Machine-learning estimates, not calculations

| crystal | space group | case | theory | remark | result |
|---|---|---|---|---|---|
| monoclinic Ga2O3 | - | single W atom replacing Ga with a single C atom replacing O as its nearest neighbour | ML-predicted HSE06 | - | binding energy, neutral complex from neutral partners 1.54 eV |
| sapphire (Al2O3) | - | Be_Al substitutional defect adjacent to a single F interstitial | surrogate HSE06 | - | binding energy (positive if they attract) (Be_Al(0) + F_i(0) → Be_Al–F_i(0)) 1.38 eV |
| wurtzite ZnO | - | C on Zn's site next to Sn on Zn's site | surrogate HSE06 | shallow levels aren't counted | (+4/+2) level measured from the valence band maximum 1.23 eV |
| HfZrO4 | Pc | In_Hf-Se_O complex, an ordered alloy | ML-predicted HSE06 | - | neutral complex dissociation energy 1.46 eV |
| monoclinic ZrO2 | - | Ti in place of one Zr atom beside Ba at a Zr site | surrogate HSE06 | - | energy lowering upon pairing, Ba_Zr(-2) + Ti_Zr(-1) → Ba_Zr–Ti_Zr(-3) 0 eV |
| HfSiO4 | - | Mn interstitial with charge +3, zircon-type | estimated r2SCAN | - | migration barrier 0.65 eV |
| ZnS | F-43m | Ti on interstitial sites carrying total charge +1, zinc-blende | estimated r2SCAN | - | hopping barrier for long-range diffusion 1.3 eV |
| monoclinic HfO2 | P21/c | arsenic atom occupying an oxygen site beside aluminum on the hafnium site | ML-predicted HSE06 | - | binding energy (positive if they attract) (Al_Hf(-1) + As_O(+1) → Al_Hf–As_O(0)) 1.75 eV |
| beta-SiC | - | Bi on C's site next to O on C's site | estimated HSE06 | shallow levels aren't counted | transition level above valence band (+3/+2) 1.06 eV |
| silicon | - | Ni at an interstitial site adjacent to one O atom in an interstitial position | ML-HSE06 | - | binding energy in the neutral charge state 0.36 eV |
| rutile GeO2 | P42/mnm | complex of Sb substituting for Ge and Cl on the O sublattice at nearest-neighbour separation | ML-estimated HSE06 | shallow levels aren't counted | +2/+1 level, VBM-referenced 3.66 eV |
| bulk 2H-WSe2 | - | O_Se substitutional defect and a single As atom replacing W on neighbouring sites | ML-HSE06 | shallow levels aren't counted | transition level below conduction band (0/-1) 1.23 eV |
| InGaZnO4 | P2/m | Sn occupying one Zn site immediately neighbouring Ca at a site normally held by Zn, an ordered alloy | ML-predicted HSE06 | - | binding energy at E_F = the conduction band's bottom 0.06 eV |
| cubic GaAs | - | nearest-neighbour configuration of an extra H atom between lattice sites and substitutional C on the Ga site | surrogate HSE06 | shallow levels aren't counted | E(+2/0) − E_VBM 0.25 eV |
| wurtzite AlN | - | first-neighbour pair formed by Sn on the Al sublattice and Li occupying one Al site | ML-HSE06 | - | fixed-charge binding energy (q = -3) -0.57 eV |
| ceria (CeO2) | Fm-3m | nearest-neighbor pair of substitutional germanium on the cerium sublattice and substitutional carbon on the cerium sublattice | ML-HSE06 | shallow levels aren't counted | ε(+3/+2) − E_V 0.51 eV |
| cubic Y2O3 | - | scandium replacing an yttrium atom paired with a missing oxygen atom | ML-estimated HSE06 | shallow levels aren't counted | 0/-1 thermodynamic level below the CBM 0.33 eV |
| zinc-blende InP | - | O on P's site next to interstitial Fe | estimated HSE06 | - | energy lowering upon pairing, O_P(+1) + Fe_i(+1) → O_P–Fe_i(+2) -0.15 eV |
| bixbyite Sc2O3 | - | Hf on Sc's site next to interstitial Ni | ML-predicted HSE06 | - | energy lowering upon pairing, Hf_Sc(+1) + Ni_i(+2) → Hf_Sc–Ni_i(+3) -0.52 eV |
| TiO2 | - | P interstitial in charge state +3, rutile | ML-predicted r2SCAN | - | activation energy for migration 1.38 eV |
| wurtzite BeO | - | -2 state of the W_Be–V_Be complex | ML-estimated r2SCAN | - | migration barrier 2.58 eV |
| germanium | - | one B atom in place of a host Ge atom adjacent to Sb occupying one Ge site | estimated HSE06 | - | binding energy (attraction positive) for B_Ge(-1) + Sb_Ge(+1) → B_Ge–Sb_Ge(0) 0.34 eV |
| C | Fd-3m | interstitial silver diffusion, diamond-cubic, charge +1 | ML-r2SCAN | - | migration barrier 2.33 eV |
| α-quartz SiO2 | - | nearest-neighbor pair of boron on the silicon site and arsenic at a silicon site | surrogate HSE06 | shallow levels aren't counted | transition level for +1/0 relative to the VBM 0.73 eV |